Task: estimate the ML-r2SCAN+rVV10 result for a tetragonal MoSi$_{2}$(101)/monoclinic NdB$_{3}$O$_{6}$(10-1) stack (remark: this method failed a lab check).
Answer: work of separation W$_{sep}$ 0.51 J m⁻²